# A fitted model's guesses for known or invented materials

Formula & Symmetry & Method & Formation energy [eV per atom] \\
\hline
hexagonal Ta2Nb2BAs & P6/mmm & ML-DFT (PBEsol) & -0.58 \\
monoclinic Ta2Mn13Fe9Si3Sn3 & P2 & ML-r2SCAN meta-GGA & -0.06 \\
rhombohedral MgSi6Ni8P5Rh & R-3m & ML-r2SCAN meta-GGA & -0.47 \\
monoclinic TlYW2S6 & Cm & ML-r2SCAN meta-GGA & -1.15 \\
InWBr6 & P42nm & ML-r²SCAN+U+rVV10 & -0.73 \\
triclinic Pd4Au3P & P1 & ML-r2SCAN meta-GGA & -0.23 \\
rhombohedral Sc15In16SbO48 & R3 & ML-r2SCAN meta-GGA & -2.73 \\
tetragonal Rh5Zn4Ge & P4/mmm & ML-r2SCAN meta-GGA & -0.50 \\
tetragonal AlGaC6N10 & I4/m & ML-r²SCAN+rVV10 & -0.01 \\
trigonal LiYCu2Sb2 & P-3m1 & ML-r²SCAN+rVV10 & -0.64 \\
EuAg2SiS4 & I222 & ML-r2SCAN meta-GGA & -0.99 \\
monoclinic Ni3Al6Sb & C2/m & ML-r2SCAN meta-GGA & -0.37 \\
tetragonal CaSn3Bi3SbIr2 & I4mm & ML-r2SCAN meta-GGA & -0.25 \\
cubic Zr4Ir7Ga6 & Im-3m & ML-r2SCAN meta-GGA & -0.86 \\
monoclinic Tl2PbNp3O12 & C2/m & ML-r²SCAN+U & -2.27 \\
monoclinic SrY2Al8C8 & P2/m & ML-r2SCAN meta-GGA & -0.35 \\